| Formula | Symmetry | Functional | Predicted direct band gap [eV] |
|---|---|---|---|
| GaAs9 | I-4 | ML-HSE06+D3 | 1.51 |
| CsCuLu2Se4 | Cmcm | ML-r2SCAN+rVV10 | 1.23 |
| Bi3Ge6KO17 | Cc | ML-r2SCAN+U+rVV10 | 3.98 |
| Ba3H2Si | Cmcm | ML-r2SCAN meta-GGA | 0.45 |
| MnBe12Zn4Co3O20 | P312 | ML-HSE06 hybrid DFT | 3.27 |
| Al2Fe3KO8 | P-421m | ML-r2SCAN+U+rVV10 | 2.71 |
| Bi6NiO12 | P1 | ML-HSE06 hybrid DFT | 1.50 |
| H8MnN2O4Si12 | C2/c | ML-r2SCAN+rVV10 | 1.82 |
| F6HgK2Mg | Cc | ML-HSE06 hybrid DFT | 4.86 |
| Ti2Nb4Ga2TeO11 | C2/c | ML-HSE06 hybrid DFT | 1.22 |
| thorium selenite | P21/c | ML-HSE06 hybrid DFT | 5.75 |
| MgMoO6W | P-31c | ML-r2SCAN+U | 1.50 |
| C10H10N4O2 | P-1 | ML-HSE06 hybrid DFT | 3.59 |
| B2WO6 | Pbcn | ML-HSE06 hybrid DFT | 4.08 |
| Ba6Y2NpSe8S4 | Cc | ML-r2SCAN+rVV10 | 0.99 |
| FeO9P2V2 | Pnma | ML-r2SCAN+U | 0.83 |
| Lu2MgO6Zr | P21/c | ML-r2SCANh | 6.14 |
| lithium niobate | R-3c | ML-r2SCAN meta-GGA | 3.06 |
| Co2PS5 | P-1 | ML-r2SCAN+rVV10 | 0.49 |
| CdClHgP | Pmma | ML-HSE06 hybrid DFT | 2.56 |
| LiS2Te3O12 | P-1 | ML-r2SCAN+U | 1.93 |
| CuRb2Te5ThY | P-4m2 | ML-r2SCAN+rVV10 | 1.13 |
| As2PbS6Sn | R3 | ML-r2SCAN+rVV10 | 1.44 |
| Cu3Re2O10 | P-1 | ML-HSE06 hybrid DFT | 3.47 |